Please note that all values here are machine-learned estimates of the indicated method's results, not actual calculations or measurements. Some random noise has been added.

Note on the Zn(0001)-on-LaScO3(100) (orthorhombic perovskite structure) interface carrying H impurities at 2.2e14 cm⁻² (remark: this method failed a lab check: a work of adhesion's change between two substrates): interfacial work of separation with estimated r2SCAN+rVV10 is 0.8 J/m².
The estimated r2SCAN relaxed separation work (lower of the values for leaving the impurity on the film or on the substrate) for W(110) deposited over S at 0.83 monolayer coverage on NbB(010) (CrB structure) (remark: not checked against measurements) is about 2.1 J/m².
If estimated HSE06 is used for the Sr-on-Ge substitution with an extra Pt atom between lattice sites as its nearest neighbour in SiGe (F-43m), the resulting neutral binding energy (referenced to the two isolated neutral defects, positive if pairing is favoured) is 2.8 eV.
Estimated segregation energy per atom (most stable interface position minus a position inside the semiconductor) for Sc at an interstitial site at the interface of Si(110) with an overlayer of Mg (remark: an idealized interface) (estimated r2SCAN): about -1.76 eV.
If estimated HSE06 is used for SiGe (F-43m) with Ta at a site normally held by Si sitting right next to interstitial Zn, the resulting pair binding energy (energy of the isolated neutral defects minus that of the neutral pair) is 3.1 eV.
Property: best-site segregation energy (interface minus semiconductor interior); system: substitutional Ga on the Si site placed at the HfGe-on-Si(001) interface (remark: an idealized interface); estimated r2SCAN value: -1.2 eV.
The value we adopt for the estimated HSE06 incremental binding energy (separate cluster and interstitial minus the combined complex, all neutral) of a single Al interstitial trapped by the dopant-decorated vacancy Sb2V in germanium is about 4.4 eV.
We report the estimated r2SCAN+rVV10 work of separation (relaxed, with the impurity staying on whichever surface gives the lower energy) for the In(101)/Co2Si-type Ni2Si(210) boundary decorated with a sheet density of 1.3e15 C atoms per cm² (remark: this method has passed no lab check, and failed one on pairs that react) as about 1.05 J/m².
Note on a complex of Zr on a host lattice site and the Zn-on-C substitution at nearest-neighbour separation in diamond: pair binding energy (neutral charge states, negative if unbound) with estimated HSE06 is 2.7 eV.
We consider a single Cu atom replacing Y directly beside substitutional Te on the O site in bixbyite Y2O3 (remark: all defects neutral), for which the estimated HSE06 defect-pair binding energy is 3.26 eV.
Within estimated HSE06, the complex binding energy (sum of the two neutral formation energies minus that of the neutral pair) for a vacant Se site in ZnSe (F-43m) after capturing an extra Nb atom between lattice sites comes to about 2.45 eV.
